Learned estimates of DFT results for materials that may not exist (not calculations).

With ML-r²SCAN with HSE06 band edges, we obtain for antimony substituting for germanium in orthorhombic Cu₆BaGe₂S₈ (Pbcm, No. 57) (remark: further charges may be stable) a transition level above valence band (0/-1) of 1.1 eV.
With ML-r²SCAN with HSE06 band edges, we obtain for Sn on Se's site in In4SeS5 (C2/m) (remark: further charges may be stable) a transition level above valence band (0/-1) of 1.1 eV.
With ML-r²SCAN+rVV10 with HSE06 band edges, we obtain for a nitrogen substitutional in trigonal Se (P3₁21, No. 152) (remark: further charges may be stable) a transition level above valence band (0/-1) of 0.6 eV.
With ML-r²SCAN with HSE06 band edges, we obtain for an oxygen monovacancy in monoclinic AgNbP₂O₈ (C2/m, No. 12) (remark: further charges may be stable) a transition level above valence band (0/-1) of 2.6 eV.
Calculations on carbon substituting for arsenic in monoclinic SiAs (C2/m, No. 12) with ML-r²SCAN+rVV10 with HSE06 band edges (remark: further charges may be stable) yield a transition level above valence band (0/-1) of 0.3 eV.
With ML-r²SCAN+rVV10 with HSE06 band edges, we obtain for lithium substituting for zinc in tetragonal ordered Cd₀.₅Zn₀.₅Se (I-42d, No. 122) (remark: further charges may be stable) a transition level above valence band (0/-1) of 0.1 eV.
Calculations on an arsenic monovacancy in monoclinic GaMgGeAs₃ (Cc, No. 9) with ML-DD-RSH-CAM (remark: further charges may be stable) yield a transition level above valence band (0/-1) of 0.7 eV.
Calculations on a hydrogen interstitial in rhombohedral PtO₂Cl₂ (R-3m, No. 166) with ML-r²SCAN+rVV10 with HSE06 band edges (remark: further charges may be stable) yield a transition level above valence band (0/-1) of 2.0 eV.
Calculations on tungsten substituting for niobium in double perovskite NbDySr₂O₆ with ML-r²SCAN with HSE06 band edges (remark: further charges may be stable; 4f levels left out) yield a transition level above valence band (0/-1) of 4.5 eV.
With ML-HSE06, we obtain for C on As's site in RaMg2As2 (P-3m1) (remark: further charges may be stable) a transition level above valence band (0/-1) of 0.6 eV.
With ML-DD-RSH-CAM, we obtain for a chlorine monovacancy in triclinic CsCa(Cl₃)₃·H₂O (P-1, No. 2) (remark: further charges may be stable) a transition level above valence band (0/-1) of 3.9 eV.
Calculations on silver substituting for selenium in rhombohedral As₂SeS₂ (R-3m, No. 166) with ML-HSE06 (remark: further charges may be stable) yield a transition level above valence band (0/-1) of 0.3 eV.
Calculations on N on Ti's site in MgTiN2 (Pna21) with ML-r²SCAN with HSE06 band edges (remark: further charges may be stable) yield a transition level above valence band (0/-1) of 2.4 eV.
Calculations on an oxygen self-interstitial in trigonal Mn₃SiO₈ (P-3m1, No. 164) with ML-r²SCAN with HSE06 band edges (remark: further charges may be stable) yield a transition level above valence band (0/-1) of 2.6 eV.
With ML-r²SCAN+rVV10 with HSE06 band edges, we obtain for titanium substituting for aluminum in tetragonal AlHg₂AgTe₄ (I-42m, No. 121) (remark: further charges may be stable) a transition level above valence band (0/-1) of 1.1 eV.
With ML-r²SCAN with HSE06 band edges, we obtain for interstitial Sn in Sr2SnO4 (Pbam) (remark: further charges may be stable) a transition level above valence band (0/-1) of 3.7 eV.
With ML-HSE06, we obtain for Y vacancy in Y3CuSiS7 (P63) (remark: further charges may be stable) a transition level above valence band (0/-1) of 0.6 eV.
Calculations on Co on Rh's site in RhO(OH) (Pmn21) with ML-HSE06 (remark: further charges may be stable) yield a transition level above valence band (0/-1) of 0.9 eV.
Calculations on Li on Sr's site in BaSr2Bi2 (P-3m1) with ML-HSE06 (remark: further charges may be stable) yield a transition level above valence band (0/-1) of 0.2 eV.
With ML-HSE06, we obtain for Hf on Tb's site in TbTaO4 (C2/c) (remark: further charges may be stable; 4f levels left out) a transition level above valence band (0/-1) of 5.4 eV.
With ML-HSE06, we obtain for lanthanum substituting for phosphorus in orthorhombic MgCaBaP₂ (Pccm, No. 49) (remark: further charges may be stable) a transition level above valence band (0/-1) of 1.3 eV.
With ML-r²SCAN+rVV10 with HSE06 band edges, we obtain for interstitial Te in MgCdTe2 (I-42d) (remark: further charges may be stable) a transition level above valence band (0/-1) of 2.1 eV.
With ML-r²SCAN with HSE06 band edges, we obtain for tellurium substituting for phosphorus in orthorhombic AgMgP (Pnma, No. 62) (remark: further charges may be stable) a transition level above valence band (0/-1) of 0.8 eV.
Calculations on an oxygen monovacancy in rhombohedral Ga₄HgAs₄O (R3m, No. 160) with ML-r²SCAN+rVV10 with HSE06 band edges (remark: further charges may be stable) yield a transition level above valence band (0/-1) of 0.7 eV.
Calculations on a gallium self-interstitial in monoclinic GaBaLiAs₂ (C2/m, No. 12) with ML-HSE06 (remark: further charges may be stable) yield a transition level above valence band (0/-1) of 0.9 eV.
Calculations on a zinc monovacancy in tetragonal SnZnLi₂Se₄ (I-4, No. 82) with ML-r²SCAN with HSE06 band edges (remark: further charges may be stable) yield a transition level above valence band (0/-1) of 1.1 eV.
With ML-r²SCAN with HSE06 band edges, we obtain for Sb on Sn's site in Na3Zn2AgSn2Se8 (C2) (remark: further charges may be stable) a transition level above valence band (0/-1) of 1.3 eV.
With ML-HSE06, we obtain for nitrogen substituting for tellurium in cubic IrSbTe (P2₁3, No. 198) (remark: further charges may be stable) a transition level above valence band (0/-1) of 0.7 eV.
With ML-r²SCAN with HSE06 band edges, we obtain for Ge on P's site in Sr10AgO2(PO4)6 (P-3) (remark: further charges may be stable) a transition level above valence band (0/-1) of 0.9 eV.
Calculations on arsenic substituting for selenium in trigonal ScAgP₂Se₆ (P-31c, No. 163) with ML-HSE06 (remark: further charges may be stable) yield a transition level above valence band (0/-1) of 0.9 eV.
Calculations on a zinc-on-sulfur antisite in tetragonal BeZn₃S₄ (I-42m, No. 121) with ML-DD-RSH-CAM (remark: further charges may be stable) yield a transition level above valence band (0/-1) of 3.6 eV.
With ML-r²SCAN with HSE06 band edges, we obtain for nitrogen substituting for oxygen in cubic Er₃Sb₅O₁₂ (I-43m, No. 217) (remark: further charges may be stable; 4f levels left out) a transition level above valence band (0/-1) of 1.2 eV.